crystal & functional & remark & result \\
\hline
film of W(110) on ZrO₂(001) (tetragonal zirconia structure) & ML-r²SCAN+rVV10 with HSE06 band edges & - & Schottky barrier to the conduction band 1.4 eV \\
amorphous Si55B25Al14Ti6 oxide & ML-r²SCAN with HSE06's shift & a learned potential made the glass; this method failed a lab check & predicted optical gap E_opt from Tauc extrapolation 4.9 eV \\